Neural-network predictions (not calculations).

Compound & Space group & Case & Method & Isotopically pure lattice thermal conductivity [W/(m K)] \\
\hline
Mn2Si2As3P & C2, no. 5 & at 300 K & ML-r2SCAN & 14.6 \\